Estimated by a model fitted to DFT

wurtzite GaN, interstitial F next to interstitial Li | estimated HSE06 | energy released by the reaction F_i(+1) + Li_i(+1) → F_i–Li_i(+2): 0.01 eV
monoclinic HfO2, W_Hf-Li_i pair | ML-predicted HSE06 | binding energy (positive if they attract) (W_Hf(+1) + Li_i(+1) → W_Hf–Li_i(+2)): -0.05 eV